# Machine-learning estimates for materials that may not exist

1. Be8InO14Pb2Ta [Pmc21], neutral V_O, in the oxygen-rich limit: ML-r2SCAN formation enthalpy 5.45 eV
2. Ca2GaIrSr6 [C2/m]: ML-PBEsol+U (remark: without LO-TO splitting) highest-frequency Γ mode without LO–TO splitting 166 cm⁻¹
3. La2Mg8S3Te8 [Amm2]: ML-r2SCAN static dielectric constant 12.5
4. ML MoSi2N4/Ir (110) interface: ML-r2SCAN+rVV10 with HSE06 band edges (remark: this method failed a lab check) n-type barrier height 0.28 eV
5. Cd2MgMnSe4 [C2]: ML-r2SCAN+rVV10 formation energy -0.94 eV atom⁻¹
6. AlCrO4F [P212121], F and O on each other's sites, charge: 0: ML-r2SCAN+rVV10 ΔE for site exchange of a nearby atom pair 1.46 eV
7. glassy Zn0.81Si0.19O1.004N0.124: ML-r2SCAN with HSE06's shift (remark: a learned potential made the glass; this method failed a lab check) estimated E_g (Tauc) 2.73 eV
8. GeHf2N4 [P21/m]: ML-HSE06 estimated E_g 2.12 eV
9. Ni2AsP [P21/c]: ML-r2SCAN incompressibility 153 GPa
10. Sr5V3O13 [P63/m], (31-40) surface: ML-r2SCAN ionization potential (IP) 5.50 eV
11. CdNiSc [P-62m], (30-31) surface plane: ML-r2SCAN surface energy γ 1.30 J/m2
12. GeO2 [C2/c], F_O: ML-HSE06 (remark: further charges may be stable) ε(+/0) − E_v 3.88 eV
13. Dy2Ir2Sn [I4/mcm], (1 1 0) surface plane: ML-r2SCAN work function φ 3.71 eV
14. ML MoS2/Ta (110) interface: ML-r2SCAN+rVV10 rigid work of separation 2.43 J/m2
15. V (110)/ZnTiO3 (0001): ML-r2SCAN+rVV10 with HSE06 band edges n-type barrier height 0.71 eV
16. AgPt2Zn3 [P4/mmm], (1 1 1) surface plane: an ML model of the study of adsorption in HSE06+D4 (starting from r2SCAN's structures) E_ads of CH3 (HSE06+D4) 0.71 eV
17. C6In2Ta7 [P-3m1], (0001) surface plane: ML-r2SCAN work function φ 4.10 eV
18. O13P4Sb2 [C2/c]: ML-r2SCAN+rVV10 effective mass of electrons 2.13 m_e
19. Ca4In2O7 [Pnma]: ML-HSE06 estimated E_g 3.34 eV
20. C2CuP [I-42d], neutral V_P, in the phosphorus-rich limit: ML-r2SCAN formation enthalpy 3.26 eV
21. Dy2FeLaO6 [Pm]: ML-r2SCAN+U (remark: without LO-TO splitting) highest-frequency Γ mode without LO–TO splitting 655 cm⁻¹
22. monolayer BiOCl on graphite: ML-r2SCAN+rVV10 rigid work of separation 0.25 J/m2
23. glassy W0.39Zr0.34Sc0.27O0.817N0.959: ML-r2SCAN+rVV10 (remark: a learned potential made the glass) dens. 6.45 g/cm^3
24. glassy 33.3Ta2O5-44HfO2-22.7SiO2 (mol%): ML-r2SCAN+rVV10 (remark: a learned potential made the glass) ΔE_form -3.21 eV atom⁻¹
25. Al2As2Ca [P63/mmc], Al/As site exchange, charge: 0: ML-r2SCAN ΔE for site exchange of a nearby atom pair 3.80 eV
26. amorphous As36Y28Ti24Al12 oxide: ML-r2SCAN (remark: a learned potential made the glass) estimated bandgap with tail states 3.32 eV
27. AlGeLiS4 [I-4], Al_Li: ML-r2SCAN with HSE06 band edges (remark: further charges may be stable) ε(0/−) − E_v 3.34 eV
28. Tl4GeRuCO8 [P-1]: ML-r2SCAN incompressibility 26.8 GPa
29. Sn (100)/WO3 (010): ML-r2SCAN+rVV10 with HSE06 band edges n-type barrier height 0.01 eV
30. AuRhSe4 [P2/m], Au and Se on each other's sites, charge: 0: ML-r2SCAN+rVV10 ΔE for site exchange of a nearby atom pair 1.62 eV
31. HfB12 (110) on top of BaMg2Bi2 (0001): ML-r2SCAN+rVV10 (remark: this method failed a lab check) work per unit area to separate the interface into two free surfaces 1.64 J/m2
32. interface of K0.5Na0.5TaO3 with BiSc0.25In0.75O3, (001) orientation, at the in-plane lattice constant of Na0.5K0.5SbO3: an ML model of a dielectric-dependent hybrid + spin-orbit coupling (remark: this method failed a lab check) conduction band offset (BiSc0.25In0.75O3 relative to K0.5Na0.5TaO3) 0.77 eV